Estimates, from a fitted model

ML-estimated lattice constant c [Å]
tetragonal AlH₉C₃ [P4₂/n, tetragonal] = 5.86
hexagonal Zn₀.₉₁Fe₀.₀₉Se [P6₃mc, hexagonal] = 8.61
tetragonal BaFNaSe [P4/nmm, tetragonal] = 10.29
Ge3Pb4S9Cl2 [P63] = 9.15
hexagonal Ni₃Sc [P6₃/mmc, hexagonal] = 10.91
trigonal As₂MgZn₂ [P3̄m1, trigonal] = 6.65
hexagonal La₂P₇Pt₉Rh₃ [P6̄, hexagonal] = 4.143
ScTiNbO6 [P42/mnm] = 7.61
trigonal Rb₁.₉₈K₀.₀₂SnGe₃O₉ [P3̄c1, trigonal] = 10.04
hexagonal Ba₃LiO₉Ta₂ [P6₃/mmc, hexagonal] = 11.06
rhombohedral B₄Br₃NaO₈ [R3̄, rhombohedral] = 12.62
hexagonal AgPZn [P6₃/mmc, hexagonal] = 6.96
Eu2CoGe2S7 [P-421m] = 7.15
tetragonal BaIrSn₃ [I4mm, tetragonal] = 10.80
rhombohedral Pt₄Tm₃ [R3̄, rhombohedral] = 8.91
tetragonal Cl₄HgRb₂ [I4/mmm, tetragonal] = 17.19